{"formula": "ZnS1−xSex (x = 0.875)/ZnS1−xTex (x = 0.5) interface (substrate: GaAs(001))", "xc": "ML-HSE06 + spin-orbit coupling", "estimated energy gap of the first layer [eV]": 2.4}
{"formula": "CdxMg1−xTe (x = 0.625)/CdS1−xTex (x = 0.8125) interface (substrate: CdTe(001))", "xc": "ML-HSE06 + spin-orbit coupling", "estimated energy gap of the first layer [eV]": 1.8}
{"formula": "InxGa1−xP (x = 0.125)/AlP interface (substrate: GaAs(001))", "xc": "ML-HSE06 + spin-orbit coupling", "estimated energy gap of the first layer [eV]": 1.8}
{"formula": "InAs1−xPx (x = 0.5)/In0.6875Al0.3125As0.1875P0.8125 interface (substrate: InP(001))", "xc": "ML-HSE06 + spin-orbit coupling", "estimated energy gap of the first layer [eV]": 0.8}
{"formula": "In0.25Al0.4375Ga0.3125N/In0.0625Al0.9375N on Cd0.1875Zn0.8125O(10−10)", "xc": "ML-HSE06 + spin-orbit coupling", "estimated energy gap of the first layer [eV]": 2.8}
{"formula": "InxGa1−xAs (x = 0.0625)/InP interface (substrate: GaAs(001))", "xc": "ML-HSE06 + spin-orbit coupling", "estimated energy gap of the first layer [eV]": 1.2}
{"formula": "ZnO/AlxGa1−xN (x = 0.0625) interface (substrate: GaN(0001))", "xc": "ML-HSE06 + spin-orbit coupling", "estimated energy gap of the first layer [eV]": 2.5}
{"formula": "In0.6875Ga0.3125As0.5625P0.4375/GaAs1−xSbx (x = 0.9375) interface (substrate: InP(110))", "xc": "ML-HSE06 + spin-orbit coupling", "estimated energy gap of the first layer [eV]": 0.9}
{"formula": "GaSb/Zn0.5Cd0.5S0.125Se0.125Te0.75 on ZnTe(001)", "xc": "ML-HSE06 + spin-orbit coupling", "estimated energy gap of the first layer [eV]": 0.6}
{"formula": "GaAs1−xSbx (x = 0.25)/InxGa1−xAs (x = 0.0625) interface (substrate: AlSb(001))", "xc": "ML-HSE06 + spin-orbit coupling", "estimated energy gap of the first layer [eV]": 0.18}
{"formula": "MgS1−xSex (x = 0.5)/AlxGa1−xSb (x = 0.4375) interface (substrate: InAs(110))", "xc": "ML-HSE06 + spin-orbit coupling", "estimated energy gap of the first layer [eV]": 2.9}
{"formula": "In0.3125Al0.3125Ga0.375N/InxAl1−xN (x = 0.125) interface (substrate: AlN(0001))", "xc": "ML-HSE06 + spin-orbit coupling", "estimated energy gap of the first layer [eV]": 2.5}
{"formula": "InxGa1−xAs (x = 0.375)/In0.5Al0.5As0.5P0.5 interface (substrate: Cd0.5625Mg0.4375S(001))", "xc": "ML-HSE06 + spin-orbit coupling", "estimated energy gap of the first layer [eV]": 0.8}
{"formula": "InAs0.1875P0.8125/Hg0.375Zn0.625Se on In0.875Al0.125P(001)", "xc": "ML-HSE06 + spin-orbit coupling", "estimated energy gap of the first layer [eV]": 1.2}
{"formula": "HgxZn1−xSe (x = 0.625)/In0.125Al0.875As0.625Sb0.375 interface (substrate: Hg0.625Zn0.375Se(110))", "xc": "ML-HSE06 + spin-orbit coupling", "estimated energy gap of the first layer [eV]": 0.49}
{"formula": "Ge/Si0.28125Ge0.65625Sn0.0625 interface (substrate: Si0.5Ge0.5(001))", "xc": "ML-HSE06 + spin-orbit coupling", "estimated energy gap of the first layer [eV]": 0.7}